Ge (001)–VPt interface; ML-r2SCAN with HSE06 band edges (remark: this method failed a lab check); electron injection barrier 0.6 eV
Ga2AsSb (001)–HfRh3 interface; ML-r2SCAN with HSE06 band edges (remark: this method failed a lab check); electron injection barrier 0.2 eV
H-terminated diamond (111)–HfN interface; ML-r2SCAN with HSE06 band edges (remark: this method failed a lab check); electron injection barrier 4.3 eV
GaSb (001)–TiP interface; ML-r2SCAN with HSE06 band edges (remark: this method failed a lab check); electron injection barrier 0.4 eV
ScGa3 on ZnO(000-1); ML-r2SCAN with HSE06 band edges (remark: this method failed a lab check); electron injection barrier 0.0 eV
O-terminated diamond (111)–TiCr2 interface; ML-r2SCAN with HSE06 band edges (remark: this method failed a lab check); electron injection barrier 3.2 eV
Ta5Si3 on H-terminated diamond(001); ML-r2SCAN with HSE06 band edges (remark: this method failed a lab check); electron injection barrier 4.9 eV
AlN (10-10)–RhGa interface; ML-r2SCAN with HSE06 band edges (remark: this method failed a lab check); electron injection barrier 2.9 eV
La3Se4 on AlN(0001); ML-r2SCAN with HSE06 band edges (remark: this method failed a lab check); electron injection barrier 1.2 eV
Ge (111)–Au3In interface; ML-r2SCAN with HSE06 band edges (remark: this method failed a lab check); electron injection barrier 0.7 eV
3C-SiC (001)–Sc3In interface; ML-r2SCAN with HSE06 band edges (remark: this method failed a lab check); electron injection barrier 0.2 eV
O-terminated diamond (110)–Lu interface; ML-r2SCAN with HSE06 band edges (remark: this method failed a lab check); electron injection barrier 3.6 eV
ErGa3 on AlSb(001); ML-r2SCAN with HSE06 band edges (remark: this method failed a lab check; 4f levels left out); electron injection barrier 0.8 eV
O-terminated diamond (001)–W interface; ML-r2SCAN with HSE06 band edges (remark: this method failed a lab check); electron injection barrier 3.3 eV
Ge (111)–RhGe interface; ML-r2SCAN with HSE06 band edges (remark: this method failed a lab check); electron injection barrier 0.7 eV
N-terminated diamond (001)–Mo8P5 interface; ML-r2SCAN with HSE06 band edges (remark: this method failed a lab check); electron injection barrier 3.3 eV
AlGaN2 (10-10)–ZrSi interface; ML-r2SCAN with HSE06 band edges (remark: this method failed a lab check); electron injection barrier 1.6 eV
OsO2 on diamond(111); ML-r2SCAN with HSE06 band edges (remark: this method failed a lab check); electron injection barrier 4.1 eV
GaAs (001)–Ti2Pd3 interface; ML-r2SCAN with HSE06 band edges (remark: this method failed a lab check); electron injection barrier 0.6 eV
SiGe (001)–CaAg interface; ML-r2SCAN with HSE06 band edges (remark: this method failed a lab check); electron injection barrier 0.3 eV
GaN (10-10)–HfSi interface; ML-r2SCAN with HSE06 band edges (remark: this method failed a lab check); electron injection barrier 0.7 eV
ZnO (000-1)–NbGa3 interface; ML-r2SCAN with HSE06 band edges (remark: this method failed a lab check); electron injection barrier -0.3 eV
6H-SiC (0001)–ZrCr2 interface; ML-r2SCAN with HSE06 band edges (remark: this method failed a lab check); electron injection barrier 0.9 eV
GaAs (110)–Nb3Ga2 interface; ML-r2SCAN with HSE06 band edges (remark: this method failed a lab check); electron injection barrier 0.5 eV
VGe2 on GaP(110); ML-r2SCAN with HSE06 band edges (remark: this method failed a lab check); electron injection barrier 1.2 eV
H-terminated diamond (111)–ZrIr2 interface; ML-r2SCAN with HSE06 band edges (remark: this method failed a lab check); electron injection barrier 4.1 eV
AlN (10-10)–GdB2 interface; ML-r2SCAN with HSE06 band edges (remark: this method failed a lab check; 4f levels left out); electron injection barrier 2.6 eV
O-terminated diamond (110)–AuPb2 interface; ML-r2SCAN with HSE06 band edges (remark: this method failed a lab check); electron injection barrier 3.3 eV
AlN (10-10)–La2Sn5 interface; ML-r2SCAN with HSE06 band edges (remark: this method failed a lab check); electron injection barrier 2.5 eV
LaOs2 on Ge(110); ML-r2SCAN with HSE06 band edges (remark: this method failed a lab check); electron injection barrier 0.6 eV
ZrNi2Ga on Ge(001); ML-r2SCAN with HSE06 band edges (remark: this method failed a lab check); electron injection barrier 0.4 eV
GaSb (110)–TiNi interface; ML-r2SCAN with HSE06 band edges (remark: this method failed a lab check); electron injection barrier 0.2 eV